Rough figures, taken from calculations and perturbed at random.

Q: What is the approximate DFT (r2SCAN) solute–vacancy binding energy E_b (E_b > 0 for attraction) for Vac_Ir-mediated Sn_Ir diffusion in fcc iridium (Fm-3m)? A: 0.42 eV.
Turning to Al on Si's site next to C on Si's site in 4H-SiC (P63mc), the approximate hybrid DFT (HSE06) pair binding energy (neutral pair from neutral constituents, positive means attraction) amounts to 0.35 eV.
According to approximate DFT (r2SCAN), the interfacial segregation energy relative to bulk Si₀.₅Ge₀.₅ for the Si₀.₅Ge₀.₅/Si(111) interface containing H interstitials (1.95×10¹⁴ atoms/cm²) (remark: the alloy is an ordered stand-in) equals about 0.0 eV.
The short answer is that the approximate r²SCAN+rVV10 separation work for orthorhombic zirconium digermanide (001) deposited on orthorhombic lanthanum gallate (100) (remark: this method failed a lab check: work of separation) is about 1.1 J/m2.
The energy barrier for three-dimensional migration for P migration by the interstitial mechanism in SrTiO3 (I4/mcm, tetragonal, charge +5), according to approximate DFT (r2SCAN), is 2.4 eV.
For the Zr_Hf–Vac_Hf center in monoclinic hafnium oxide (P2₁/c) (remark: Zr_Hf–v_Hf(-4) may not be converged), approximate hybrid DFT (HSE06) gives the metastable E_CBM - E(4-/3-) as about 3.81 eV.
Note that the approximate hybrid DFT (HSE06) E_c(In₀.₅Al₀.₅P) - E_c(In₀.₅Ga₀.₅P) for the In₀.₅Al₀.₅P/In₀.₅Ga₀.₅P(001) interface is about 0.27 eV.
With approximate r²SCAN+rVV10 with HSE06 band edges, the E_c(Ba₂ZrS₄) - E_c(KTbS₂) for Ruddlesden-Popper Ba₂ZrS₄(110) on rhombohedral KTbS₂(0001) (remark: 4f levels left out) is -2.65 eV.
If you need the E_CBM - E(0/+) for La on Zr's site next to Ta on Hf's site in HfZrO4 (Pc, an ordered alloy), approximate hybrid DFT (HSE06) gives 4.7 eV.
Using approximate r²SCAN (Ansatz, unrelaxed, k points: 4), we find that the energy change on segregation from the bulk for Ga_Si at the a-Co₀.₅₀Si₀.₅₀/Si contact (plane 3, site 1, 4 Si neighbours, sample 3) is about -0.5 eV.
In this work, the energy barrier for three-dimensional migration for Bᵢ diffusion in anatase titanium dioxide (I4₁/amd, triply positive) at the approximate DFT (r2SCAN) level is 1.15 eV.
The approximate r²SCAN+rVV10 with HSE06 band edges data give the E_c(Pr₂O₂Se) - E_c(AlInP₂) for trigonal praseodymium oxyselenide (01-11) on tetragonal AlInP₂(001) [zincblende (100)] (remark: 4f levels left out) as 0.17 eV.
Our approximate r²SCAN+rVV10 estimate of the separation work for hexagonal molybdenum mononitride (10-10) deposited on rhombohedral sodium lutetium sulfide (10-14) (remark: this method failed a lab check: work of separation) is 1.07 J/m2.
The short answer is that the approximate HSE06 + SOC shift in the Schottky barrier for electrons for Sn for Si in plane 2 (site 3, with 2 Ti and 3 Si as neighbours) at a contact of amorphous Ti0.50Si0.50 on Si, sample 23 is about -0.17 eV.
Approximate hybrid DFT (HSE06) | Vac_S-mediated N_S diffusion in bulk 2H-molybdenum disulfide (P6₃/mmc, singly negative, unpaired electrons: 2) | peak energy of the highest guest-atom jump | 2.65 eV
